Calculated results with some random noise added

* monoclinic zirconia, Nb on the Zr site adjacent to F in an interstitial position (Nb_Zr–F_i): approximate HSE06 hybrid DFT (remark: Nb_Zr–F_i(+2) can rearrange into a lower defect; Nb_Zr–F_i(+2) is lower with its parts further apart; Nb_Zr–F_i can rearrange into a lower defect; the host may rearrange around Nb_Zr–F_i(+2); F_i(+1) can rearrange into a lower defect; F_i can rearrange into a lower defect) binding energy of the complex (positive = bound) for (Nb_Zr–F_i)^+2 formed from Nb_Zr^+1 + F_i^+1 -0.24 eV
* α-alumina, Ca on the Al site adjacent to Cl on the O site (Ca_Al–Cl_O): approximate HSE06 hybrid DFT binding energy of the complex (positive = bound) for (Ca_Al–Cl_O)^+2 formed from Ca_Al^+1 + Cl_O^+1 0.64 eV
* Si (silicon), N in an interstitial position adjacent to N in an interstitial position (N_i–N_i): approximate HSE06 hybrid DFT binding energy of the complex (positive = bound) for neutral defects 3.82 eV
* 4H-silicon carbide, vanadium on the Si site adjacent to a C self-interstitial: approximate HSE06 hybrid DFT binding energy of the complex (positive = bound) for (vanadium_Si–C_i)^+3 formed from vanadium_Si^+1 + C_i^+2 0.67 eV
* CdTe (cadmium telluride), As on the Te site adjacent to the Cd vacancy (As_Te–V_Cd): approximate HSE06 hybrid DFT (remark: As_Te–v_Cd(+2) can rearrange into a lower defect; As_Te–v_Cd can rearrange into a lower defect; the host may rearrange around As_Te(+1)) binding energy of the complex (positive = bound) for (As_Te–V_Cd)^+2 formed from As_Te^+1 + V_Cd^0 + h⁺ 2.18 eV